# Surrogate-model predictions for real and hypothetical materials (not calculations)

Mg8Ag2AuN [P2/m] by ML-r2SCAN meta-GGA -> maximum plasma energy ħω_p 5.5 eV
Ca₂YbNbO₆ [P2₁/c], T = 300 K by ML-r2SCAN+U -> constant-volume heat capacity 2.6 MJ/(m³ K)